Surrogate-model predictions

ML-predicted HSE06 gives Hf on Mg's site next to Mg on O's site in rock-salt MgO a pair binding energy (Hf_Mg(0) + Mg_O(-2) → Hf_Mg–Mg_O(-2)) of 1.97 eV.

estimated HSE06 gives the first-neighbour pair formed by substitutional Si on the As site and a single N interstitial in zinc-blende AlAs (remark: shallow levels aren't counted) a thermodynamic 0/-1 level above the valence band of 1.18 eV.

ML-HSE06 predicts that Te on O's site next to interstitial O in monoclinic ZrO2 (remark: shallow levels aren't counted) has a ε(+6/+4) − E_V of 0.49 eV.

ML-predicted r2SCAN predicts that Cr migration by the interstitial mechanism in SiGe (F-43m) (ordered zinc-blende, charge +2) has a kinetic barrier to long-range diffusion of 0.75 eV.